## Ag2MgSnS4 [I-4], Al on Sn's site
ML-r2SCAN with HSE06 band edges results
remark: further charges may be stable
acceptor ionization energy (0/1−): 0.26 eV

## KBaPO4 [Pnma], neutral O vacancy, O-rich
ML-DFT (r2SCAN) results
formation energy E_f: 5.17 eV

## Nd2Si4MoIr9 [Fmm2], (131) surface plane
ML-RPBE results
H adsorption energy (RPBE): -0.75 eV

## cubic LiCl(100)/hexagonal AlN(11-20)
ML-r2SCAN+rVV10 with HSE06 band edges results
barrier height for holes going from LiCl to AlN: -1.93 eV

## film of Ta2Si on AlGaN2(0001)
ML-r2SCAN with HSE06 band edges results
remark: this method failed a lab check
barrier height ΦBn: 1.04 eV

## Pd6Hf6P17 [I-43m]
ML-DFT (r2SCAN) results
E_f: -0.75 eV atom⁻¹

## orthorhombic BaTiO3(010)/SnSe(100) [Pnma]
ML-r2SCAN+rVV10 results
remark: this method failed a lab check
ideal work of separation (W_sep): 0.48 J m-2

## Si–C–H glass (16 at.% Si, 60 at.% C and 24 at.% H, density 1.668 g/cm³)
ML-r2SCAN+rVV10 results
remark: a learned potential made the glass
formation energy relative to the pure elements: 0.33 eV atom⁻¹

## amorphous Se0.73Sb0.18Si0.09
ML-r2SCAN+rVV10 results
remark: a learned potential made the glass
elastic modulus: 15.6 GPa

## DySrPO [R-3m], (10-11) surface, from the bulk band edges
ML-DFT (r2SCAN) results
remark: 4f levels left out
VBM depth below vacuum: 2.88 eV

## monoclinic ZrS3(001)/orthorhombic CaMnO3(010)
ML-r2SCAN+rVV10 results
remark: this method failed a lab check
ideal work of separation (W_sep): 0.49 J m-2

## trigonal GeO2(10-11)/paraelectric BaAl2O4(0001)
ML-r2SCAN+rVV10 with HSE06 band edges results
barrier height for holes going from GeO2 to BaAl2O4: -1.14 eV

## amorphous Te0.55Nb0.32Zr0.13O2.16
ML-r2SCAN+rVV10 results
remark: a learned potential made the glass
formation energy relative to the pure elements: -2.03 eV atom⁻¹

## RuTa [Fd-3m]
ML-DFT (r2SCAN) results
remark: without LO-TO splitting
highest Γ-point phonon frequency: 169 cm⁻¹

## film of VCoSi on 3C-SiC(001)
ML-r2SCAN with HSE06 band edges results
remark: this method failed a lab check
barrier height ΦBn: 0.40 eV

## crystalline AlTa on amorphous Al2O3
ML-DFT (r2SCAN) results
remark: a learned potential made the glass; this method failed a lab check
effective work function (EWF): 3.83 eV

## amorphous W72Ti15Al13
ML-DFT (r2SCAN) results
remark: a learned potential made the glass
mass per unit volume: 14.73 g/cm^3

## Sm4Lu2O9 [C2/m]
ML-DFT (r2SCAN) results
modulus of rigidity (G): 66 GPa

## film of BaSi6 on InP(110)
ML-DFT (r2SCAN) results
interface energy: -0.42 J m-2

## crystalline Ir3W on amorphous ZrO2
ML-DFT (r2SCAN) results
remark: a learned potential made the glass; this method failed a lab check
effective work function (EWF): 4.66 eV

## amorphous Se0.43Ge0.34Ga0.23
ML-r2SCAN+rVV10 results
remark: a learned potential made the glass
formation energy relative to the pure elements: -0.27 eV atom⁻¹

## Rh5MnNb4 [P4/mmm]
ML-DFT (r2SCAN) results
plasma frequency ωp: 5.38 eV

## amorphous aluminum hafnium lanthanum oxynitride (Al0.55Hf0.31La0.14O0.662N0.662)
ML-DFT (r2SCAN) results
remark: a learned potential made the glass
dielectric constant κ (static): 16.6

## SrSnxTi1−xO3 (x = 0.75)/SrSnO3 interface, coherently strained to (001)-oriented BaSn0.5Ti0.5O3
an ML model of a dielectric-dependent hybrid+SOC results
remark: this method failed a lab check
barrier height for electrons going from SrSn0.75Ti0.25O3 to SrSnO3: -1.10 eV

## P42/mnm RuO2(110) on R-3c Ga2O3(10-11), fit 3
ML-r2SCAN+rVV10 with HSE06 band edges results
remark: this method failed a lab check
barrier height ΦBn: 1.94 eV

## Al0.6875Ga0.3125P/Si0.9375Sn0.0625 on Si0.40625Ge0.59375(001)
ML-HSE06+SOC results
remark: this method failed a lab check
barrier height for holes going from Al0.6875Ga0.3125P to Si0.9375Sn0.0625: -0.65 eV

## HfPrF7 [P2_1]
ML-G0W0 with spin-orbit coupling results
remark: 4f levels left out
predicted band gap: 11.22 eV

## film of ScSe on InP(001)
ML-DFT (r2SCAN) results
interface energy: -0.07 J m-2

## Y4SiLa3 [I4/mmm], Si and Y on each other's sites, charge: 0
ML-DFT (r2SCAN) results
formation energy of a close antisite pair: 2.13 eV

## fcc Pb(100) contact on hexagonal InN(10-10)
ML-r2SCAN+rVV10 with HSE06 band edges results
remark: this method failed a lab check
barrier height ΦBn: -0.71 eV

## ScSe [P6_3/mmc]
ML-r2SCAN+rVV10 results
predicted band gap: 0.00 eV

## AgRbSe4 [P2_12_12_1], substitutional N impurity at the Se site (NSe)
ML-hybrid DFT (HSE06) results
remark: further charges may be stable
acceptor ionization energy (0/1−): 1.14 eV